Estimated by a model fitted to DFT

Formula, Functional, Work of separation [J/m²]
Pnma Ru₂Si (001) grown on Pm3̄n Nb₃Pt (100), ML-predicted r²SCAN+rVV10, 4.61